# Predictions of a model fitted to DFT (not calculations)

When Ba2Cd3Si4 (Cmce) is calculated with ML-r2SCAN+rVV10, the total DOS at the Fermi energy calculated with SOC is 0.292 per eV per atom. When Pt33TiV2Y8 (P4/mmm) is calculated with ML-r2SCAN, the total DOS at the Fermi energy calculated with SOC is 0.609 per eV per atom.